Estimates for ideal, clean interfaces

surrogate r2SCAN+rVV10 run on Fm-3m VH2(111) on F-43m BN(100) (remark: this method failed a lab check: work of separation) finished: work of separation W_sep = 2.36 J m-2
surrogate r2SCAN+rVV10 run on Fm-3m AcH2(111)/I4/mmm Dy2O2Te(101) (remark: this method failed a lab check: work of separation) finished: work of separation W_sep = 1.19 J m-2